In2IrNb4 [I4/mmm, no. 139] | ML-r²SCAN | 650 nm reflectance 56 %
CaCo4Sn8 [I4/mmm] | ML-r²SCAN | volume magnetization μ0M 0.03 T
HfVZn2 [P4/nmm, no. 129] | ML-r²SCAN | AU 2.2
AsMnNpP [P4/m, no. 83] | ML-r²SCAN | unscreened Drude plasma frequency ħω_p 1.6 eV
Ag2CuNi6S12 [Fd-3m, no. 227] | ML-r²SCAN | solar absorptance at zero transmittance 51 %
LaNi2AsC [Cmcm] | ML-r²SCAN | 550 nm reflectance 44 %
Mg11PdZr [C2/m, no. 12] | ML-r²SCAN | density 2.9 g/cm^3
MnTi4(VO4)6 [R-3] | ML-r2SCAN+U | Debye velocity 4.0 km/s
HfIr2TiY [I-4m2, no. 119], neutral yttrium monovacancy, yttrium-rich environment | ML-r²SCAN | change in total magnetic moment 0.0 μ_B
Pb3Ru3O10 [I41/amd] | ML-r²SCAN | elastic stiffness constant C12 107 GPa
I6InKLu2 [P1, no. 1] | ML-HSE | estimated energy gap including spin-orbit interaction 2.8 eV
HgMg2S3 [Fdd2, no. 43], lithium substituting for magnesium, in the growth regime where the defect forms most readily | ML-r2SCAN with HSE06 band edges (remark: further charges may be stable) | formation energy at the VBM for charge state 0 1.1 eV